Calculated results with some random noise added

{"compound": "polar orthorhombic HfO2", "system": "complex of Al in place of one Hf atom and an O vacancy", "method": "approximate HSE06", "binding energy (positive if they attract) (Al_Hf(-1) + v_O(+1) → Al_Hf–v_O(0)) [eV]": 0.31}
{"compound": "Si2N2O", "space_group": "Cmc21", "system": "F at an O site", "method": "approximate HSE06", "transition level below conduction band (+1/-1) [eV]": 3.13}
{"compound": "4H-SiC", "system": "nearest-neighbor pair of oxygen in place of one carbon atom and germanium in place of one silicon atom", "method": "approximate HSE06", "binding energy when E_F lies at the valence band's top [eV]": 0.04}
{"compound": "wurtzite GaN", "system": "complex of Be in place of one Ga atom and Cd in place of one Ga atom", "method": "approximate HSE06", "thermodynamic -1/-2 level above the valence band [eV]": 0.62}
{"compound": "rutile SnO2", "space_group": "P42/mnm", "system": "Al on Sn's site next to a vacancy of O", "method": "approximate HSE06", "+2/+1 thermodynamic level below the CBM [eV]": 3.03}
{"compound": "MoS2", "system": "interstitial Ni atoms, q = 0, bulk 2H", "method": "approximate HSE06", "migration barrier (within the (0 0 1) plane) [eV]": 1.25}
{"compound": "SiO2", "space_group": "P3221", "system": "+3 state of interstitial Sb, α-quartz", "method": "approximate r2SCAN", "remark": "The lowest form's or the saddle's largest moves, in the smaller cell and then in HSE06, add up to over 0.8 Å, so HSE06's value is less sure", "migration barrier (along [0 0 1]) [eV]": 0.51}
{"compound": "wurtzite AlN", "space_group": "P63mc", "system": "Ga replacing an Al atom paired with Sc replacing an Al atom", "method": "approximate HSE06", "fixed-charge binding energy for Ga_Al(0) + Sc_Al(0) → Ga_Al–Sc_Al(0) [eV]": 0.11}
{"compound": "BN", "system": "interstitial La in charge state +3, hexagonal", "method": "approximate r2SCAN", "migration barrier (within the (0 0 1) plane) [eV]": 0.09}
{"compound": "monoclinic ZrO2", "system": "F substituting for O and the Ga-on-Zr substitution side by side", "method": "approximate HSE06", "binding energy, neutral complex from neutral partners [eV]": 5.28}
{"compound": "bixbyite Sc2O3", "system": "Si at a site normally held by Sc next to an empty O lattice site", "method": "approximate HSE06", "charge-conserving binding energy for Si_Sc(+1) + v_O(+1) → Si_Sc–v_O(+2) [eV]": 0.37}
{"compound": "zinc-blende GaAs", "system": "nearest-neighbour configuration of As at a site normally held by Ga and a single Si atom replacing Ga", "method": "approximate HSE06", "remark": "the host may rearrange around As_Ga–Si_Ga(-1); at or just beyond a band edge in HSE06", "E(+1/-1) − E_VBM [eV]": 1.52}